Values estimated by a neural network (not first-principles results)

formula  space group  theory  estimated bandgap [eV]
V₅N₆  P6₃/mcm, #193  ML-HSE06  0.00
V₈In₇BiO₂₈  C2, #5  ML-HSE06  2.05
Pb₂₆H₃₂S₄O₈Zn  P-1, #2  ML-HSE06  2.10
FeCaNaH₆  F-43m, #216  ML-HSE06  3.07
Zn₂Mg₂BaO₅  P-1, #2  ML-DD-r2SCANH with spin-orbit coupling  5.30
GeO₅S  C2/c, #15  ML-HSE06  5.48
NiCo₂O₄  P-1, #2  ML-HSE06  2.65
ZnAg₁₆B₁₅Se₃₂  I-4, #82  ML-HSE06  0.00